These calculated values have been blurred a little, so none is exact.

The approximate DFT (r2SCAN) result for the interstitial energy in the In0.5Ga0.5P interior with respect to the main interface site of Cl as an interstitial at the interface of In0.5Al0.5P on In0.5Ga0.5P(001) (1.55×10¹⁴ per cm²) is 0.14 eV.
Method: approximate DFT (r2SCAN); property: relative energy when substituting for Ge in the bulk-like region of Ge (main interface site = 0); structure: the Ge/Si0.25Ge0.75(001) heterojunction with an interfacial Ge or Si atom replaced by Sn (1.59 × 10¹⁴ atoms per square centimeter) (remark: the alloy is an ordered stand-in); value: about 0.00 eV.
If approximate DFT (r2SCAN) is used for aluminum occupying the silicon site at the interface of GaP grown on (001)-oriented silicon (1.69 × 10¹⁴ atoms per square centimeter), the resulting energy at the substitutional site in the seventh Si atomic layer relative to the main interface site is 1.00 eV.
Going by approximate hybrid DFT (HSE06), the energy difference ΔE (Ge site in the bulk-like region of Si0.75Ge0.25 minus main interfacial site) for Se_Ge or Se_Si at the Si0.75Ge0.25/Si(110) interface (1.19 × 10¹⁴ atoms per square centimeter) (remark: the alloy is an ordered stand-in) should be about 0.0 eV.
We report the approximate DFT (r2SCAN) E(As site, 1st atomic layer of In0.25Ga0.75As) − E(main interface site) for S in place of As at the interface of In0.25Ga0.75As on GaAs(001) (1.56×10¹⁴ per cm²) as about -0.02 eV.
The entry for Mg substituting for Ga or In at the In0.25Ga0.75N/GaN(0001) interface (2.85 × 10¹⁴ atoms per square centimeter) records the approximate DFT (r2SCAN) energy relative to the main interface site (Ga site, third atomic layer of GaN) as about 0.08 eV.
For a system consisting of In_Ge or In_Si at the Si0.5Ge0.5/Si(111) interface (1.95 × 10¹⁴ atoms per square centimeter) (remark: the alloy is an ordered stand-in), the approximate DFT (r2SCAN) energy difference ΔE (substitutional site in the 3rd Si atomic plane minus main interfacial site) is about 0.17 eV.
Approximate DFT (r2SCAN) puts the energy change on moving the dopant from the main interface site to the Si site in the sixth atomic layer on the Si0.25Ge0.75 side for the Ge/Si0.25Ge0.75(001) heterojunction with an interfacial Ge or Si atom replaced by In (1.59 × 10¹⁴ atoms per square centimeter) (remark: the alloy is an ordered stand-in) at about 0.1 eV.
